Surrogate-model predictions

- rhombohedral CaPtF$_6$(01-12) grown on tetragonal HgCdTe$_2$(100) [zincblende (110)]: surrogate r2SCAN+rVV10 work of separation 0.38 J/m²
- Pnnm CrB4(101) on I4/mmm TaNi2(110): surrogate r2SCAN+rVV10 work of separation 4.61 J/m²
- AgMg(110)/Zr-terminated ZrB$_2$(0001) stack: surrogate r2SCAN+rVV10 (remark: this method has passed no lab check, and failed one on pairs that react) work of separation 2.75 J/m²
- Pnma TiSi(210) on Ibam Ti6Ge5(110): surrogate r2SCAN+rVV10 work of separation 3.01 J/m²
- P-6m2 WC(10-10) on Cmcm YGe(001): surrogate r2SCAN+rVV10 work of separation 2.73 J/m²
- Cmcm YSi(010) on P21/m PbTi3O7(001): surrogate r2SCAN+rVV10 (remark: this method failed a lab check: work of separation) work of separation 2.13 J/m²
- cubic TaIr$_3$(100) grown on orthorhombic InGaN$_2$(010) [wurtzite (10-10)]: surrogate r2SCAN+rVV10 (remark: this method failed a lab check: work of separation) work of separation 3.34 J/m²
- Au(001)/MgWO$_4$(010) stack: surrogate r2SCAN+rVV10 (remark: this method failed a lab check: a work of adhesion's change between two substrates) work of separation 0.57 J/m²
- hexagonal TiB$_2$(0001) grown on C15 YNi$_2$(111): surrogate r2SCAN+rVV10 work of separation 5.46 J/m²
- tetragonal PdS(001) grown on tetragonal PbClF(001): surrogate r2SCAN+rVV10 work of separation 0.45 J/m²
- hexagonal ZrNi$_3$(10-10) grown on hexagonal LaCu$_2$(10-11): surrogate r2SCAN+rVV10 work of separation 3.24 J/m²
- P-31m Ta2N(0001) on P42/mnm IrO2(110): surrogate r2SCAN+rVV10 work of separation 5.35 J/m²
- Pm-3m SrHg(110) on P63/mmc Er(0001): surrogate r2SCAN+rVV10 work of separation 1.69 J/m²
- P213 CoSi(110) on P6222 CrSi2(10-10): surrogate r2SCAN+rVV10 (remark: this method failed a lab check: work of separation) work of separation 4.02 J/m²
- bcc Nb(110) grown on tetragonal FePt(101): surrogate r2SCAN+rVV10 work of separation 4.55 J/m²
- cubic TiRu(100) grown on trigonal Sb$_2$Te(0001): surrogate r2SCAN+rVV10 work of separation 2.38 J/m²
- Fm-3m Li3Sb(111) on P-3m1 MgAl2C2(0001): surrogate r2SCAN+rVV10 work of separation 0.91 J/m²
- Cmcm Ta3N5(001) on Pbcm TlF(100): surrogate r2SCAN+rVV10 work of separation 0.64 J/m²
- I4/mmm TiAl3(001) on I-42d AgGaTe2(101): surrogate r2SCAN+rVV10 (remark: this method failed a lab check: work of separation) work of separation 1.8 J/m²
- TaN(11-20) (P-62m) grown on cubic ScAuSn(100): surrogate r2SCAN+rVV10 (remark: this method failed a lab check: work of separation) work of separation 1.96 J/m²
- I41/amd SrCu2O2(100) on I41/a CaWO4(101): surrogate r2SCAN+rVV10 work of separation 0.9 J/m²
- P63/mmc TiSe(10-10) on P63/mmc BaAgSb(0001): surrogate r2SCAN+rVV10 (remark: this method failed a lab check: work of separation) work of separation 0.48 J/m²
- stannite Cu$_2$CdGeTe$_4$(001) grown on orthorhombic PbZrO$_3$(001): surrogate r2SCAN+rVV10 work of separation 0.78 J/m²
- cubic TaC(100) grown on L12 NbIr$_3$(100): surrogate r2SCAN+rVV10 work of separation 3.67 J/m²